Calculated results with some random noise added

{"compound": "Si3N4", "space_group": "P63/m", "system": "Al on interstitial sites carrying total charge +3, β-phase", "method": "approximate HSE06", "hopping barrier for long-range diffusion (along [0 0 1]) [eV]": 0.21}
{"compound": "CaF2", "space_group": "Fm-3m", "system": "+3 state of Al(i), fluorite-type", "method": "approximate HSE06", "remark": "2 of the search's elastic bands or relaxations gave no result, which could hide a lower path", "activation energy for migration (in all three dimensions) [eV]": 2.25}
{"compound": "Si2N2O", "system": "Au_i(+1), orthorhombic", "method": "approximate r2SCAN", "migration barrier (along [0 0 1]) [eV]": 1.03}
{"compound": "Au", "space_group": "Fm-3m", "system": "Ga migration by the vacancy mechanism, fcc, on Au's site, paired with a vacancy of Au", "method": "approximate r2SCAN", "migration barrier (in all three dimensions) [eV]": 0.21}
{"compound": "TiC", "system": "Zr substituting Ti and migrating via a Ti vacancy, rock-salt", "method": "approximate r2SCAN", "remark": "The C atoms round a vacancy of Ti can bond to each other in many ways, of which a search meets only some", "activation energy for migration (in all three dimensions) [eV]": 5.57}
{"compound": "BN", "system": "Hf on interstitial sites [+2], hexagonal, unpaired electrons: 2", "method": "approximate r2SCAN", "migration barrier (within the (0 0 1) plane) [eV]": 1.2}
{"compound": "LiTaO3", "space_group": "R3c", "system": "+2 state of Pt(i), rhombohedral", "method": "approximate r2SCAN", "migration energy (in all three dimensions) [eV]": 1.62}
{"compound": "Al2O3", "space_group": "C2/m", "system": "interstitial S diffusion, θ-phase, charge -2", "method": "approximate r2SCAN", "migration energy (along [0 1 0]) [eV]": 1.91}
{"compound": "zinc-blende GaP", "system": "interstitial Cl atoms in charge state -1", "method": "approximate HSE06", "kinetic barrier to long-range diffusion (in all three dimensions) [eV]": 0.66}
{"compound": "WS2", "space_group": "P63/mmc", "system": "interstitial In atoms in the +1 charge state, bulk 2H", "method": "approximate HSE06", "remark": "r2SCAN's barrier changed by -0.28 eV from the smaller supercell to the larger, so it may not be converged in the cell's size", "migration barrier (within the (0 0 1) plane) [eV]": 1.37}
{"compound": "cuprite Cu2O", "system": "Na on interstitial sites in the +1 charge state", "method": "approximate HSE06", "diffusion barrier (in all three dimensions) [eV]": 0.24}
{"compound": "fcc Ir", "system": "Co_Ir–V_Ir pair", "method": "approximate r2SCAN", "kinetic barrier to long-range diffusion (in all three dimensions) [eV]": 2.05}
{"compound": "ZrO2", "space_group": "P21/c", "system": "scandium hopping via vacancies, monoclinic, on Zr's site, paired with a vacancy of Zr, charge -5", "method": "approximate HSE06", "remark": "The guest and the vacancy have formal charges of one sign, so they may repel, and be kept together only by the definition", "energy barrier for diffusion (excluding formation) (along [0 0 1]) [eV]": 2.81}
{"compound": "α-quartz SiO2", "system": "interstitial Sb atom in the +3 charge state", "method": "approximate r2SCAN", "remark": "The lowest form's or the saddle's largest moves, in the smaller cell and then in HSE06, add up to over 0.8 Å, so HSE06's value is less sure", "migration barrier (along [0 0 1]) [eV]": 0.65}
{"compound": "YF3", "system": "Na on interstitial sites with charge +1, orthorhombic", "method": "approximate HSE06", "migration enthalpy (along [0 1 0]) [eV]": 1.49}
{"compound": "garnet Y3Al5O12", "system": "interstitial P in the +5 charge state", "method": "approximate r2SCAN", "migration enthalpy (in all three dimensions) [eV]": 3.11}
{"compound": "3C-SiC", "system": "interstitially diffusing Pt in the +2 charge state", "method": "approximate HSE06", "hopping barrier for long-range diffusion (in all three dimensions) [eV]": 1.96}
{"compound": "NiSi", "space_group": "Pnma", "system": "vacancy-mediated germanium diffusion, orthorhombic, on Ni's site, paired with a vacancy of Ni", "method": "approximate r2SCAN", "activation energy for migration (along [0 1 0]) [eV]": 2.28}
{"compound": "wurtzite GaN", "system": "-4 state of substitutional Zn on the Ga sublattice diffusing with a Ga vacancy", "method": "approximate r2SCAN", "remark": "The guest and the vacancy have formal charges of one sign, so they may repel, and be kept together only by the definition", "long-range migration barrier (within the (0 0 1) plane) [eV]": 2.32}
{"compound": "Ag", "system": "vacancy-assisted Ga on Ag sites (with V_Ag), fcc", "method": "approximate r2SCAN", "migration barrier (in all three dimensions) [eV]": 0.49}
{"compound": "Cu", "space_group": "Fm-3m", "system": "Cu-site In with an adjacent Cu vacancy, fcc", "method": "approximate r2SCAN", "hopping barrier for long-range diffusion (in all three dimensions) [eV]": 0.76}
{"compound": "TiSi2", "space_group": "Fddd", "system": "vacancy-mediated arsenic diffusion, C54, on Si's site, paired with a vacancy of Si", "method": "approximate r2SCAN", "energy barrier for diffusion (excluding formation) (along [3 -1 0]) [eV]": 0.89}
{"compound": "ZnTe", "space_group": "F-43m", "system": "P_Te–V_Te complex carrying total charge -1, zinc-blende", "method": "approximate r2SCAN", "migration enthalpy (in all three dimensions) [eV]": 2.57}
{"compound": "AlAs", "space_group": "F-43m", "system": "+1 state of N_As–V_As pair, zinc-blende", "method": "approximate r2SCAN", "long-range migration barrier (in all three dimensions) [eV]": 3.51}
{"compound": "zinc-blende ZnSe", "system": "Ta(i)^+2, unpaired electrons: 3", "method": "approximate r2SCAN", "remark": "If the spin changes on the way, to 1 unpaired electrons, the barrier in r2SCAN could be as low as 1.30 eV", "migration barrier (in all three dimensions) [eV]": 1.33}
{"compound": "La2O3", "system": "interstitial Ge atoms with charge +4, hexagonal", "method": "approximate r2SCAN", "remark": "The lowest form's or the saddle's largest moves, in the smaller cell and then in HSE06, add up to over 0.8 Å, so HSE06's value is less sure", "migration barrier (within the (0 0 1) plane) [eV]": 1.99}
{"compound": "ZnO", "space_group": "P63mc", "system": "interstitial tin diffusion, wurtzite, charge +4", "method": "approximate HSE06", "remark": "r2SCAN's barrier changed by +0.32 eV from the smaller supercell to the larger, so it may not be converged in the cell's size; In r2SCAN another form that isn't compact lies up to 0.3 eV below the one that the barrier counts from", "hopping barrier for long-range diffusion (within the (0 0 1) plane) [eV]": 1.8}
{"compound": "Sc2O3", "system": "Pt(i) carrying total charge +2, bixbyite", "method": "approximate HSE06", "hopping barrier for long-range diffusion (in all three dimensions) [eV]": 1.43}
{"compound": "rutile SnO2", "system": "Fe on interstitial sites carrying total charge +2, unpaired electrons: 4", "method": "approximate r2SCAN", "remark": "In r2SCAN, at the highest saddle, a mostly filled level lies 0.29 eV above the host's conduction edge, so with that method's gap the defect may not hold this charge there", "hopping barrier for long-range diffusion (along [0 0 1]) [eV]": 0.55}
{"compound": "Ti", "space_group": "P63/mmc", "system": "N_int, hcp", "method": "approximate r2SCAN", "migration energy (in all three dimensions) [eV]": 2.41}
{"compound": "WSe2", "space_group": "P63/mmc", "system": "Fe in interstitial configuration [+1], bulk 2H, unpaired electrons: 3", "method": "approximate HSE06", "diffusion barrier (within the (0 0 1) plane) [eV]": 0.47}
{"compound": "ZrSiO4", "space_group": "I41/amd", "system": "+1 state of N_O bound to a nearest-neighbour O vacancy, zircon-type", "method": "approximate r2SCAN", "remark": "In r2SCAN a form with the empty site further from the guest, or the host further rearranged, lies up to 0.5 eV below the lowest compact form; The r2SCAN search in 96 sites also met a path whose top is at only about 1.8 eV", "activation energy for migration (along [1 0 0]) [eV]": 2.1}